ML estimates for known or invented materials (not simulated directly)

Crystal, Space group, Theory, Reflectance dip wavelength [nm]
Hf6C3ON2, C2/m, ML-r²SCAN, 416